Approximate values from a learned model (not calculations):

Zr$_5$FeAs$_2$Rh$_7$ (Immm, orthorhombic) was studied in ML-r2SCAN meta-GGA, where its mean interband ε″ (800–2500 nm) equals 32.6.
YAg2Cu4Si (P4/nmm) was studied in ML-r2SCAN meta-GGA, where its mean interband ε″ (800–2500 nm) equals 42.0.
Within ML-r2SCAN meta-GGA, Ni$_2$Au$_3$Sn$_2$ (Cmmm, orthorhombic) is found to have a mean interband ε″ (800–2500 nm) of 38.7.
Within ML-r2SCAN meta-GGA, Ti$_3$Rh$_2$Cu (P4/mmm, tetragonal) is found to have a mean interband ε″ (800–2500 nm) of 43.5.
Within ML-r2SCAN meta-GGA, Hf8Ru (I4/mmm) is found to have a mean interband ε″ (800–2500 nm) of 43.6.
Within ML-r2SCAN meta-GGA, Hf2ZrCu6 (P6/mmm) is found to have a mean interband ε″ (800–2500 nm) of 43.6.
Ca$_2$Re$_4$Ni$_5$Ge$_5$ (P321, trigonal) was studied in ML-r2SCAN meta-GGA, where its mean interband ε″ (800–2500 nm) equals 30.1.
Zr2IrGa3 (R-3m) was studied in ML-r2SCAN meta-GGA, where its mean interband ε″ (800–2500 nm) equals 36.8.
Within ML-r2SCAN meta-GGA, Pd5AuAs2 (Immm) is found to have a mean interband ε″ (800–2500 nm) of 43.4.
Zr$_2$BGe (R$\bar{3}$m, rhombohedral) was studied in ML-r2SCAN meta-GGA, where its mean interband ε″ (800–2500 nm) equals 20.3.
Within ML-r2SCAN meta-GGA, Co$_{12}$Ni$_{17}$ (I$\bar{4}$3m, cubic) is found to have a mean interband ε″ (800–2500 nm) of 46.6.
Rh$_5$NiAg$_2$B$_2$ (P4/mbm, tetragonal) was studied in ML-r2SCAN meta-GGA, where its mean interband ε″ (800–2500 nm) equals 50.1.
Within ML-r2SCAN+rVV10, CaAu$_2$Sb$_2$ (P4/nmm, tetragonal) is found to have a mean interband ε″ (800–2500 nm) of 21.0.
ScPd8Ga2 (C2/m) was studied in ML-r2SCAN meta-GGA, where its mean interband ε″ (800–2500 nm) equals 41.0.
Within ML-r2SCAN meta-GGA, Cr$_4$B (P$\bar{4}$m2, tetragonal) is found to have a mean interband ε″ (800–2500 nm) of 41.6.
Within ML-r2SCAN meta-GGA, SrAu$_4$Zn$_3$ (P4/mmm, tetragonal) is found to have a mean interband ε″ (800–2500 nm) of 42.2.